Machine-learning estimates, not calculations

formula	space group	case	functional	remark	result
polar orthorhombic HfO2	-	nearest-neighbor pair of a molybdenum atom occupying a hafnium site and lanthanum at a hafnium site	ML-predicted HSE06	shallow levels aren't counted	E_C − ε(0/-1) 2.66 eV
4H-SiC	P63mc	In_Si-F_i pair	ML-predicted HSE06	shallow levels aren't counted	charge transition level (0/-2) below the conduction band minimum 1.75 eV
α-Al2O3	-	diffusing Ge interstitials [+2]	surrogate r2SCAN	-	rate-limiting migration barrier 2.44 eV
ZrO2	-	+3 state of Ga_int, tetragonal	estimated HSE06	-	migration barrier 2.05 eV